Approximate values from a learned model.

Fm-3m Al(111) on I4/mmm OsAl2(101) | ML-r²SCAN+rVV10 | shortest interfacial contact distance: 2.50 Å
cubic Cs2PbCl6(110)/cubic C(110) interface, fit 2 | ML-r²SCAN+rVV10 | shortest interfacial contact distance: 1.90 Å
hexagonal InN(10-10)/fcc Cu(100) interface, fit 2 | ML-r²SCAN+rVV10 | shortest interfacial contact distance: 1.94 Å
R3m MoS2(0001) on R-3m Al4C3(0001), fit 2 | ML-r²SCAN+rVV10 | shortest interfacial contact distance: 2.81 Å
monoclinic MoO2(10-1)/tetragonal AlInP2(112) [zincblende (110)] interface | ML-r²SCAN+rVV10 | shortest interfacial contact distance: 1.71 Å
cotunnite-type BaH2(100)/cubic CdS(110) interface | ML-r²SCAN+rVV10 | shortest interfacial contact distance: 1.87 Å
fcc Cu(111)/tetragonal MgF2(101) interface | ML-r²SCAN+rVV10 | shortest interfacial contact distance: 2.23 Å
orthorhombic Fe3Al2Si4(001)/hexagonal WSe2(0001) interface | ML-r²SCAN+rVV10 | shortest interfacial contact distance: 2.46 Å
H-phase Ti2AlN(0001)/orthorhombic AlInN2(010) [wurtzite (10-10)] interface | ML-r²SCAN+rVV10 | shortest interfacial contact distance: 1.98 Å
monoclinic Ba2TiO4(10-1)/tetragonal TiAlN2(001) [rock salt (100)] interface | ML-r²SCAN+rVV10 | shortest interfacial contact distance: 1.88 Å
P42/mnm CrO2(110) on F-43m BeSe(110) | ML-r²SCAN+rVV10 | shortest interfacial contact distance: 1.53 Å
tetragonal Zr2Ni(110)/monoclinic Bi2In4S9(100) interface | ML-r²SCAN+rVV10 | shortest interfacial contact distance: 2.39 Å